ML-HSE06 with spin–orbit coupling gives In0.125Ga0.875As0.5P0.5/In0.6875Al0.3125P on InP(001) (remark: this method failed a lab check) a ΔEc (In0.6875Al0.3125P relative to In0.125Ga0.875As0.5P0.5) of 0.35 eV.
ML-DD-RSH-CAM predicts that the O self-interstitial in C13H14BN3O [P1] (remark: further charges may be stable) has a (0/-) acceptor level above the valence band of 3.83 eV.
ML-r²SCAN+rVV10 with HSE06 band edges predicts that Ibam Ba2ZnAs2(010) contacted by P63/mmc AuSn(0001) (remark: this method failed a lab check) has a φBn of 0.49 eV.
ML-DFT-HSE06 predicts that Zn2Li8Sb2Se3 [R-3m] has a predicted bandgap of 1.07 eV.
ML-DFT-HSE06 gives La2AlV [I-4c2] a predicted bandgap of 0.00 eV.
ML-DFT-r2SCAN gives TiC in contact with 6H-SiC(000-1) an interfacial energy γ of 1.07 J/m2.
ML-r²SCAN+rVV10 with HSE06 band edges gives a Te vacancy defect in AgSiTe2 [P21/c] (remark: further charges may be stable) a (+/0) donor level above the valence band of 0.07 eV.
ML-r²SCAN with HSE06 band edges predicts that Sc5Si3 on c-BN(001) (remark: this method failed a lab check) has a φBn of 3.20 eV.
ML-r²SCAN+rVV10 with HSE06 band edges predicts that P63cm GdInO3(10-10) grown on I4/mmm Ba2ZrS4(001) (remark: 4f levels left out) has a ΔEv (GdInO3 relative to Ba2ZrS4) of -1.28 eV.
ML-DFT-r2SCAN predicts that amorphous Hf0.81Ni0.19 (remark: a learned potential made the glass; the modulus is about 15% above a fully relaxed glass's) has an elastic modulus (E) of 88 GPa.
ML-r²SCAN+rVV10 with HSE06 band edges predicts that NaTaO3(010) (orthorhombic perovskite structure) with a Pt(111) overlayer has a φBn of 1.32 eV.
ML-DFT-r2SCAN gives Pa10Sc3N20 [I-4] a modulus of rigidity of 85 GPa.
ML-r²SCAN and PBEsol gives Cu2Gd4KCsS8 [Cm] a total (electronic + ionic) dielectric constant of 15.2.
ML-r²SCAN+rVV10 gives ZrAu2Cs2Te4 [C222] a hole effective mass of 0.66 m_e.
ML-r²SCAN+rVV10 gives Cd3TeO5 [P-1] a predicted bandgap of 1.36 eV.
ML-r²SCAN+U predicts that Ni3Cr2SbP6O24 [R3] has a predicted bandgap of 0.08 eV.